{"formula": "TlAgS", "sg": "Pnma", "case": "Tl monovacancy", "xc": "ML-HSE06", "remark": "further charges may be stable", "E(0/-) - E_VBM [eV]": 0.00}
{"formula": "CaHfO3", "sg": "Pnma", "case": "Ca on the Hf site", "xc": "ML-DD-RSH-CAM", "remark": "further charges may be stable", "E(0/-) - E_VBM [eV]": 1.78}
{"formula": "Al2SiO5", "sg": "Pnnm", "case": "Eu substitutional on Al", "xc": "ML-HSE06", "remark": "further charges may be stable", "E(0/-) - E_VBM [eV]": 4.79}
{"formula": "Mg14ZnO15", "sg": "I4/m", "case": "Zn vacancy", "xc": "ML-r2SCAN with HSE06 band edges", "remark": "further charges may be stable", "E(0/-) - E_VBM [eV]": 0.95}
{"formula": "Sc2SiSe5", "sg": "Imm2", "case": "Sc monovacancy", "xc": "ML-HSE06", "remark": "further charges may be stable", "E(0/-) - E_VBM [eV]": 0.54}
{"formula": "CdGa4Sb4S", "sg": "R3m", "case": "Pd substitutional on Sb", "xc": "ML-HSE06", "remark": "further charges may be stable", "E(0/-) - E_VBM [eV]": 0.14}
{"formula": "CuBO2", "sg": "I-42d", "case": "N substitutional on O", "xc": "ML-r2SCAN with HSE06 band edges", "remark": "further charges may be stable", "E(0/-) - E_VBM [eV]": 1.77}
{"formula": "orthorhombic Al2Mo3O12", "case": "Nb substitutional on Mo", "xc": "ML-HSE06", "remark": "further charges may be stable", "E(0/-) - E_VBM [eV]": 1.44}
{"formula": "Ba2SnO4", "sg": "I4/mmm", "case": "K substitutional on Ba", "xc": "ML-r2SCAN with HSE06 band edges", "remark": "further charges may be stable", "E(0/-) - E_VBM [eV]": 0.88}
{"formula": "CaGa2O4", "sg": "Pna21", "case": "Li substitutional on Ca", "xc": "ML-DD-RSH-CAM", "remark": "further charges may be stable", "E(0/-) - E_VBM [eV]": 2.68}
{"formula": "AcOBr", "sg": "P4/nmm", "case": "interstitial Ac", "xc": "ML-HSE06", "remark": "further charges may be stable", "E(0/-) - E_VBM [eV]": 4.93}
{"formula": "YCuTeS", "sg": "P21/c", "case": "Cu monovacancy", "xc": "ML-DD-RSH-CAM", "remark": "further charges may be stable", "E(0/-) - E_VBM [eV]": 0.00}
{"formula": "AlB3C3", "sg": "C2/m", "case": "Cr substitutional on B", "xc": "ML-r2SCAN with HSE06 band edges", "remark": "further charges may be stable", "E(0/-) - E_VBM [eV]": 1.61}
{"formula": "AgGa2SbSe2", "sg": "I-4m2", "case": "Sb on Se's site", "xc": "ML-HSE06", "remark": "further charges may be stable", "E(0/-) - E_VBM [eV]": 0.48}
{"formula": "Sn3O4", "sg": "P42/mbc", "case": "N substitutional on O", "xc": "ML-HSE06", "remark": "further charges may be stable", "E(0/-) - E_VBM [eV]": 0.58}
{"formula": "CdIn2S4", "sg": "P-42m", "case": "N substitutional on S", "xc": "ML-HSE06", "remark": "further charges may be stable", "E(0/-) - E_VBM [eV]": 1.20}
{"formula": "Si2Te3S", "sg": "Cm", "case": "F substitutional on S", "xc": "ML-DD-RSH-CAM", "remark": "further charges may be stable", "E(0/-) - E_VBM [eV]": 1.48}
{"formula": "LiAlGe2P4", "sg": "I-4", "case": "Ge monovacancy", "xc": "ML-DD-RSH-CAM", "remark": "further charges may be stable", "E(0/-) - E_VBM [eV]": 1.84}
{"formula": "BaAs2O6", "sg": "C2/c", "case": "N substitutional on O", "xc": "ML-HSE06", "remark": "further charges may be stable", "E(0/-) - E_VBM [eV]": 2.19}
{"formula": "GeS2", "sg": "I-42d", "case": "N substitutional on S", "xc": "ML-r2SCAN+rVV10 with HSE06 band edges", "remark": "further charges may be stable", "E(0/-) - E_VBM [eV]": 1.19}
{"formula": "V4Co5As5", "sg": "I-4", "case": "As monovacancy", "xc": "ML-HSE06", "remark": "further charges may be stable", "E(0/-) - E_VBM [eV]": 1.02}
{"formula": "Mg2SeS", "sg": "P3m1", "case": "F substitutional on S", "xc": "ML-r2SCAN with HSE06 band edges", "remark": "further charges may be stable", "E(0/-) - E_VBM [eV]": 3.35}
{"formula": "Ba3Mg3Sn6P8", "sg": "R-3m", "case": "C substitutional on P", "xc": "ML-HSE06", "remark": "further charges may be stable", "E(0/-) - E_VBM [eV]": 0.01}
{"formula": "AgAuO2", "sg": "P21/c", "case": "C on O's site", "xc": "ML-DD-RSH-CAM", "remark": "further charges may be stable", "E(0/-) - E_VBM [eV]": 1.54}
{"formula": "BaP10", "sg": "Cmc21", "case": "S substitutional on P", "xc": "ML-r2SCAN with HSE06 band edges", "remark": "further charges may be stable", "E(0/-) - E_VBM [eV]": 1.39}
{"formula": "Cd8Zn3RuTe12", "sg": "P1", "case": "Zn monovacancy", "xc": "ML-r2SCAN with HSE06 band edges", "remark": "further charges may be stable", "E(0/-) - E_VBM [eV]": 0.26}
{"formula": "Ag2Tl2Se3S", "sg": "C2", "case": "Ag monovacancy", "xc": "ML-r2SCAN+rVV10 with HSE06 band edges", "remark": "further charges may be stable", "E(0/-) - E_VBM [eV]": 0.04}
{"formula": "In8W7Se15S7", "sg": "R3", "case": "W vacancy", "xc": "ML-HSE06", "remark": "further charges may be stable", "E(0/-) - E_VBM [eV]": 0.59}
{"formula": "Cu3HfTe3I", "sg": "R3m", "case": "O on I's site", "xc": "ML-r2SCAN+rVV10 with HSE06 band edges", "remark": "further charges may be stable", "E(0/-) - E_VBM [eV]": 0.23}
{"formula": "AgGa3As2Se2", "sg": "P-4m2", "case": "Zn substitutional on As", "xc": "ML-r2SCAN with HSE06 band edges", "remark": "further charges may be stable", "E(0/-) - E_VBM [eV]": 0.29}
{"formula": "Li3AlN2", "sg": "Ibam", "case": "Ca substitutional on Li", "xc": "ML-HSE06", "remark": "further charges may be stable", "E(0/-) - E_VBM [eV]": 4.09}
{"formula": "Al8SbAs7", "sg": "F-43m", "case": "Si substitutional on As", "xc": "ML-HSE06", "remark": "further charges may be stable", "E(0/-) - E_VBM [eV]": 0.19}